Machine-learning estimates for materials that may not exist (not first-principles results).

Calculations on RbPaOS2 in P21/m with ML-r²SCAN+rVV10 yield a hole mass of 3.3 m_e.